# Machine-learning estimates for possibly hypothetical materials

In11Al20WO48 (F222) | ML-r²SCAN | cohesive energy: 5.7 eV/atom
Sr6Ag5SnAu4 (P-4m2) | ML-r²SCAN | reflectance (650 nm): 62 %
NbFe4Pt3 (Immm) | ML-r²SCAN (remark: probably metallic, and in good metals electrons carry most of the heat) | minimum lattice thermal conductivity: 0.9 W/(m K)
Lu(SeO3)Cl (P-1) | ML-HSE | estimated band gap with spin-orbit coupling: 5.6 eV
C9H15N9OZn (Cc) | ML-r²SCAN | r2SCAN gap without the coupling: 5.0 eV
CaSi2Sb (P2/c) | ML-r²SCAN | lowest plasma frequency: 1.3 eV
Na3TcF8 (I4/mmm) | ML-r2SCAN shifted to the HSE06 gap | birefringence at long wavelengths: 0.023
Mn2WO5 (P-1), (1 3 1) slab | ML-r2SCAN+U | filled surface states above valence top: 0.18 eV
Ge2As (P-62m) | ML-r²SCAN | elastic constant (C33): 66 GPa
Sr8RhPb2O7 (P6_3/m) | ML-r²SCAN | transverse sound speed: 2.3 km/s
Ag2CaSiSe4 (I-4) | ML-r2SCAN shifted to the HSE06 gap | refractive index at 589 nm: 2.6
MgPd2Zn2 (C2/m) | ML-r²SCAN | Young's modulus: 91 GPa
Na3CaB5O10 (P-1) | ML-r2SCAN shifted to the HSE06 gap | birefringence at 589 nm: 0.04
Mg3Rh2Ga4 (C2/m) | ML-r²SCAN | Debye temperature: 334 K
ZnCd10Ag14Ge7Se28S4 (I-4) | ML-r²SCAN | refractive index: 2.8
ordered YMg1.5Zn0.5 (Pmm2) | ML-r²SCAN | elastic constant (C12): 32 GPa
Nb6SnGa (I4/mmm) | ML-r²SCAN | rms Fermi velocity: 3.5 ×10⁵ m/s
BaZn(BS3)F (P-6) | ML-r²SCAN | distance to the next valence band: 0.04 eV
ThMo2O6 (P4_2/mnm) | ML-r²SCAN | largest atomic moment: 1.1 μB
La3CoZn (C2/m) | ML-r²SCAN | mean interband ε2 from 800 to 2500 nm: 49
Ge(110) on top of LaCuOSe(102) | ML-r2SCAN+rVV10 with HSE06 band edges | conduction offset (film less substrate): -1.1 eV
Im-3m Fe(110) on Pmn21 Cu2HgSiS4(110) | ML-r2SCAN+rVV10 | interface dipole: 0.5 eV
CaMg2As2(0001) with a Pt(110) overlayer | ML-r2SCAN+rVV10 with HSE06 band edges (remark: this method failed a lab check) | hole barrier: 0.8 eV
Ca2In5Zn2 (P-6m2) | ML-r²SCAN | interband ε2 (2 eV): 28